Machine-learning estimates, not calculations

## P6<sub>3</sub>/m Ti<sub>3</sub>Se<sub>4</sub>(10-10) on a Pbcn Rh<sub>2</sub>S<sub>3</sub>(001) substrate
estimated r2SCAN+rVV10 results
remark: this method failed a lab check: work of separation
work of separation (WoS): 1.84 J m-2

## Pnma Ca<sub>2</sub>Si(001) on an Ama2 Sr<sub>2</sub>SnS<sub>4</sub>(010) substrate
estimated r2SCAN+rVV10 results
work of separation (WoS): 1.48 J m-2